# Surrogate-model predictions for known or invented materials

* NbScB4 (#71): ML-r²SCAN bulk modulus 249 GPa
* NaIrSi2O6 (#15): ML-r²SCAN shear modulus μ 72 GPa
* TmCuS2 (C2): ML-r²SCAN+rVV10 (remark: without LO-TO splitting) highest optical phonon frequency at Γ 351 cm⁻¹
* K5Na10Ta12Fe6 (#51): ML-r²SCAN bulk modulus 20.9 GPa
* Hf4PC4 (#87), (310) surface plane: ML-GGA-PBEsol work function Φ 3.98 eV
* Li3PdAu4 (#123), (105) surface plane: ML-r²SCAN *OOH adsorption energy ΔE from r2SCAN 2.80 eV
* Hf2SnSiO8 (#121), (102) surface plane: ML-RPBE DFT-RPBE adsorption energy E_ads of H -0.58 eV
* rhombohedral ZnTiO3(0001)/tetragonal Zr2Ni(110) stack: ML-r²SCAN+rVV10 (remark: this method failed a lab check) work of separation W_sep 3.37 J m-2
* CdMn3S4 (P-43m): ML-HSE06 with spin-orbit coupling where it matters, averaged at 300 K, over all directions HSE06 mean hole effective mass mh* 2.05 m_0
* a-Al–Si–Hf–O (14.3 at.% Al, 12.1 at.% Si, 9.3 at.% Hf and 64.3 at.% O): ML-r²SCAN+rVV10 (remark: a learned potential made the glass) Young modulus 110 GPa
* KNaGdTaO5 (#129): ML-QSGW estimated electronic band gap 7.36 eV
* a-Al–Ca–O (27.6 at.% Al, 15.5 at.% Ca and 56.9 at.% O): ML-r²SCAN+rVV10 (remark: a learned potential made the glass) Young modulus 101 GPa
* Ti5GeSb2 (I4/mcm), (114) surface: ML-r²SCAN work function Φ 3.99 eV
* ordered Cd0.75Mg0.25Te (#121): ML-r²SCAN+rVV10 effective mass of electrons 0.131 m_0
* single-layer GaS in contact with Mg(0001): ML-r²SCAN+rVV10 ideal work of separation (unrelaxed) 0.21 J m-2
* a-Ba0.5Nb0.5O1.27N0.32/4H-SiC heterojunction: ML-r²SCAN with hybrid band edges (remark: a learned potential made the glass; this method failed a lab check) conduction-band offset ΔEc (Ba0.5Nb0.5O1.27N0.32 minus 4H-SiC) 0.01 eV
* LaAuSnTe3 (#11): ML-r²SCAN+rVV10 hole eff. mass 0.48 m_0
* PtAg3Au12 (P4/mmm): ML-r²SCAN shear modulus μ 25.4 GPa
* a-Si–B–Lu–O (19.2 at.% Si, 14.5 at.% B, 2.5 at.% Lu and 63.8 at.% O): ML-r²SCAN+rVV10 (remark: a learned potential made the glass) volumetric mass density 2.51 g/cm³
* single-layer h-BN in contact with TiTe2: ML-r²SCAN+rVV10 with HSE06 band edges (remark: this method failed a lab check) φBn 3.83 eV
* CaZn2Te3 (Cc), Te on Zn's site, in the growth that favours it most: ML-r²SCAN+rVV10 with HSE06 band edges (remark: further charges may be stable) defect formation energy at mid-gap 1.43 eV
* Ca3In4Sn (#63): ML-r²SCAN estimated electronic band gap 0.00 eV
* a-SiAsSe (atomic ratio Si:As:Se = 8:11:81): ML-r²SCAN+D3 (remark: a learned potential made the glass) energy of formation per atom -0.06 eV/atom
* Zr2TiO6 (#60), Ti interstitial migration, ion charge: 2, path: the easiest: ML-HSE06 on a learned potential's paths diffusion energy barrier 1.59 eV
* wolframite InNbO4(110)/tetragonal AlInP2(100) [zincblende (110)]: ML-r²SCAN+rVV10 with HSE06 band edges valence-band edge of InNbO4 above that of AlInP2 -2.86 eV
* Ba3Se2S (#9): ML-HSE optical dielectric constant 4.56
* YZrNi4Ga2 (#187): ML-r²SCAN estimated electronic band gap 0.00 eV
* NiRuSb (#2): ML-r²SCAN, quasi-harmonic to first order mean linear thermal expansion coefficient at 300 K from r2SCAN 10.1 ×10⁻⁶ K⁻¹
* amorphous Ni58Ta42 oxide: ML-r²SCAN (remark: a learned potential made the glass) εs 15.9
* La8Sn7Ge12Sb7 (#1), pair of La_Sn and Sn_La antisite defects, charge: 0: ML-r²SCAN formation energy of a close antisite pair 1.35 eV
* Zn3Rb2S2 (I41/amd), (103) surface: ML-r²SCAN+rVV10 surface energy per unit area 0.37 J m-2
* Tb3CuSiS7 (P63): ML-r²SCAN αV/3 at 300 K 10.7 ×10⁻⁶ K⁻¹